Estimates for ideal, clean interfaces

At the ML-estimated r2SCAN+rVV10 level, CaF2(111) with an orthorhombic SrZrO3(001) overlayer shows a work of separation per unit area of 1.14 J/m2. According to ML-estimated r2SCAN+rVV10, NaH(100) with a Ta2Te3(20-1) overlayer (remark: this method failed a lab check: work of separation) has a work of separation per unit area of 0.27 J/m2. At the ML-estimated r2SCAN+rVV10 level, VFeSb(110) with a Ni2Si(001) overlayer (remark: this method failed a lab check: work of separation) shows a work of separation per unit area of 3.15 J/m2. According to ML-estimated r2SCAN+rVV10, ZrB2(0001) with a Zr3Te(110) overlayer has a work of separation per unit area of 7.56 J/m2. According to ML-estimated r2SCAN+rVV10, Ga(100) with a PtSn(10-11) overlayer has a work of separation per unit area of 2.52 J/m2. At the ML-estimated r2SCAN+rVV10 level, Sr(001) on a Ti-terminated Ti2SC(0001) substrate (remark: this method has passed no lab check, and failed one on pairs that react) shows an interface separation energy of 1.57 J/m2. At the ML-estimated r2SCAN+rVV10 level, Fm-3m Cs2GeF6(110) on F-43m BP(110) shows a work of separation per unit area of 0.43 J/m2. According to ML-estimated r2SCAN+rVV10, hexagonal Co(0001) with a TaO2(101) overlayer has a work of separation per unit area of 2.8 J/m2. At the ML-estimated r2SCAN+rVV10 level, Ca2Nb2O7(110) with a Ge2ON2(110) overlayer shows a work of separation per unit area of 1.01 J/m2. According to ML-estimated r2SCAN+rVV10, K2PdCl6(110) with an AlAs(110) overlayer has a work of separation per unit area of 0.81 J/m2. At the ML-estimated r2SCAN+rVV10 level, BaNbO3(111) with a TmIn3(111) overlayer shows a work of separation per unit area of 2.3 J/m2. According to ML-estimated r2SCAN+rVV10, Re(0001) on a C49-type TiSi2(111) substrate (remark: this method has passed no lab check, and failed one on pairs that react) has an interface separation energy of 3.97 J/m2.